These calculated values have been blurred a little, so none is exact.

Going by approximate HSE, the E_bind (neutral pair from neutral constituents, isolated defects minus complex) for a Li substitutional on Mg complexed with an O vacancy (Li(Mg)–V(O)) in B1 MgO should be 3.87 eV.
We report the approximate HSE E_bind (neutral pair from neutral constituents, isolated defects minus complex) for Mg on Cu's site next to interstitial H in Cu2O (Pn-3m) (remark: the host may rearrange around Mg_Cu–H_i(0)) as 1.43 eV.
The approximate HSE06+SOC prediction for the electron barrier from GaP into Al0.1875Ga0.8125P0.875Sb0.125 of the GaP/Al0.1875Ga0.8125P0.875Sb0.125 heterojunction grown on GaP(001) is about -0.05 eV.
For a Zr substitutional on Al complexed with an Al vacancy (Zr(Al)–V(Al)) in wurtzite AlN (remark: v_Al can rearrange into a lower defect), the approximate r²SCAN E_bind ((Zr(Al)-V(Al)) (q = 0) from Zr(Al) (q = +1) + V(Al) (q = -1), isolated defects minus complex) is 1.20 eV.
According to approximate HSE, the (0/-1) level relative to the valence band maximum for a Zr substitutional on Hf complexed with Li at an interstitial site (Zr(Hf)–Li(i)) in m-HfO2 (remark: some electrons of Zr_Hf–Li_i(0) may be the host's own; some electrons of Zr_Hf–Li_i(-1) may be the host's own) equals about 5.80 eV.
The E_bind ((B(Si)-P(C)) (q = 0) from B(Si) (q = -1) + P(C) (q = +1), isolated defects minus complex) that approximate HSE assigns to a B substitutional on Si complexed with a P substitutional on C (B(Si)–P(C)) in 4H-SiC (No. 186) (remark: B_Si–P_C(0) can rearrange into a lower defect) is 1.5 eV.
According to approximate HSE, the electron barrier from Si into Ge for the Ge-on-Si(110) heterointerface equals about -0.1 eV.
System: a Ca substitutional on La complexed with a Mg substitutional on Al (Ca(La)–Mg(Al)) in rhombohedral perovskite LaAlO3 (remark: the host may rearrange around Ca_La–Mg_Al(+1)); functional: approximate PBE0; (+1/0) level relative to the valence band maximum: 0.92 eV.
This section concerns a substitutional P impurity (Ge or Si site) at the Ge-on-Si(001) interface (1.69 x 10^14 cm^-2), whose E(impurity at interface) − E(impurity in bulk Si) in approximate r²SCAN is about 0.01 eV.
Checked the approximate PBE0 (+2/+1) level relative to the valence band maximum for a B substitutional on Mg complexed with a Mg vacancy (B(Mg)–V(Mg)) in rock salt MgO and got about 0.08 eV.
For an In substitutional on Hf complexed with a Sn substitutional on Hf (In(Hf)–Sn(Hf)) in monoclinic HfO2, the metastable (-2/-3) level's depth below the conduction band minimum expected from approximate HSE is about 1.86 eV.
